Properties predicted by machine learning for possibly hypothetical materials

[ML-r2SCAN meta-GGA] InIrTh [P-62m, no. 189]: plasma frequency = 3.13 eV
[ML-r2SCAN meta-GGA] (10-1)-oriented B6HfIn4O18Ru surface [P-1, no. 2], from the bulk band edges: ionization energy = 4.86 eV
[ML-r2SCAN+rVV10 with HSE06 band edges] film of ZrGeO4(001) on In2Si2O7(110): valence offset (film less substrate) = -0.06 eV
[ML-r2SCAN meta-GGA] Pd5Pt4Sc4 [I4/m, no. 87]: plasma frequency = 3.23 eV